ML estimates for possibly hypothetical materials (not calculations)

[ML-r²SCAN with HSE06 band edges] Ag2SO3 (P2_1/c), Sr_Ag defect, in the growth that favours it most (remark: further charges may be stable): formation energy (charge 0, Fermi level at VBM) = 3.02 eV
[ML-r²SCAN+rVV10 with HSE06 band edges] SiO2(100) (P4_12_12) on an In4Sn3O12(001) substrate: CBO (SiO2 − In4Sn3O12) = 4.39 eV
[ML-HSE06] Bi2Sn2O7 (P-1): predicted Eg (direct) = 3.62 eV
[ML-HSE06] LaCuOSe (P4/nmm), Zr_La defect (remark: further charges may be stable): (0/1+) charge transition level below the CBM = 1.10 eV
[ML-r²SCAN+rVV10] P4As3Te (Cmmm): elastic stiffness C33 = 61 GPa
[ML-r2SCAN] LaGe10Bi (Pmmm): resistivity–mean free path product along the worst axis = 65 ×10⁻¹⁶ Ω m²
[ML-r2SCAN] LaIrSb2 (Cmcm): mean ε2 over 800–2500 nm (interband only, no Drude term) = 24.3
[ML-r2SCAN] K2Mg15S11O12 (P3m1): largest longitudinal component of the piezoelectric stress tensor in any direction = 0.34 C/m²